Surrogate-model predictions

At the ML-estimated r2SCAN+rVV10 level, P2/c InTaO<sub>4</sub>(010) on P6<sub>3</sub>mc AlN(10-10) shows a work of separation per unit area of 2.86 J m⁻². At the ML-estimated r2SCAN+rVV10 level, I4/mmm TiH<sub>2</sub>(101) on Pm-3m ScRh<sub>3</sub>(111) shows a work of separation per unit area of 3.36 J m⁻². At the ML-estimated r2SCAN+rVV10 level, Fm-3m HfB12(100) on I-42m NiSi3P4(100) (remark: this method failed a lab check: work of separation) shows a work of separation per unit area of 2.48 J m⁻². At the ML-estimated r2SCAN+rVV10 level, R-3m AgScO<sub>2</sub>(0001) on Fdd2 Au<sub>2</sub>O<sub>3</sub>(100) shows a work of separation per unit area of 1.92 J m⁻². At the ML-estimated r2SCAN+rVV10 level, P4/mmm TiAlN<sub>2</sub>(001) [rock salt (100)] on P6<sub>3</sub>/mcm Ti<sub>5</sub>Si<sub>3</sub>(10-10) shows a work of separation per unit area of 3.48 J m⁻². According to ML-estimated r2SCAN+rVV10, I4/mmm Gd<sub>2</sub>BiO<sub>2</sub>(101) on Pnma Ni<sub>2</sub>Si(100) has a work of separation per unit area of 1.93 J m⁻². At the ML-estimated r2SCAN+rVV10 level, Ga(010) on top of Pd<sub>2</sub>Si(10−11) (Fe2P type) (remark: this method has passed no lab check, and failed one on pairs that react) shows an interface separation energy of 2.42 J m⁻². According to ML-estimated r2SCAN+rVV10, I-42d ZnSnP2(101) on I4/mmm Sr2ZnN2(110) has a work of separation per unit area of 1.23 J m⁻².